* BaSr2MgSe4 [P-31m], Mg on Se's site, in the growth that favours it most: ML-r2SCAN+rVV10 with HSE06 band edges (remark: further charges may be stable) formation energy with Fermi level in mid gap 1.10 eV
* Ba3O7Sr4 [Immm, No. 71], interstitial barium (Ba_i), at the chemical potential limit most favorable to the defect: ML-r2SCAN with HSE06 band edges (remark: further charges may be stable) formation energy with Fermi level in mid gap 3.31 eV
* Ba4Ga2O7 [P21/c, No. 14], nitrogen replacing oxygen (NO), at the chemical potential limit most favorable to the defect: ML-r2SCAN with HSE06 band edges (remark: further charges may be stable) formation energy with Fermi level in mid gap 1.54 eV
* RbTaO3 (rubidium tantalate) [C2/m, No. 12], zirconium replacing tantalum (ZrTa), at the chemical potential limit most favorable to the defect: ML-r2SCAN with HSE06 band edges (remark: further charges may be stable) formation energy with Fermi level in mid gap 0.08 eV
* MgTe3Zn2 [Cc, No. 9], fluorine replacing tellurium (FTe), at the chemical potential limit most favorable to the defect: ML-r2SCAN+rVV10 with HSE06 band edges (remark: further charges may be stable) formation energy with Fermi level in mid gap 2.05 eV
* AgF13Sc3Y [Pa-3, No. 205], hafnium replacing scandium (HfSc), at the chemical potential limit most favorable to the defect: ML-r2SCAN with HSE06 band edges (remark: further charges may be stable) formation energy with Fermi level in mid gap 1.03 eV
* Na2B3AuSeS5 [Cc], C on Se's site, in the growth that favours it most: ML-r2SCAN with HSE06 band edges (remark: further charges may be stable) formation energy with Fermi level in mid gap 3.51 eV
* Bi2MoO6 [Aea2], Pt on Bi's site: an ML model of the study of a defect (r2SCAN, against HSE06's band edges) (remark: further charges may be stable) defect's formation energy in mid-gap, under the growth that favours it 1.94 eV
* SnS2 (tin(IV) sulfide) [P63mc, No. 186], antimony replacing tin (SbSn), at the chemical potential limit most favorable to the defect: ML-r2SCAN+rVV10 with HSE06 band edges (remark: further charges may be stable) formation energy with Fermi level in mid gap 0.16 eV
* BiVO4 (bismuth orthovanadate) [I41/amd, No. 141], tin replacing bismuth (Sn_Bi), at the chemical potential limit most favorable to the defect: ML-r2SCAN with HSE06 band edges (remark: further charges may be stable) formation energy with Fermi level in mid gap 1.12 eV
* AsCaO6Sb [P312, No. 149], lanthanum replacing calcium (LaCa), at the chemical potential limit most favorable to the defect: ML-r2SCAN with HSE06 band edges (remark: further charges may be stable) formation energy with Fermi level in mid gap -0.58 eV
* C2CdO6Zn [R-3, No. 148], interstitial oxygen (O_i), at the chemical potential limit most favorable to the defect: ML-r2SCAN with HSE06 band edges (remark: further charges may be stable) formation energy with Fermi level in mid gap 3.16 eV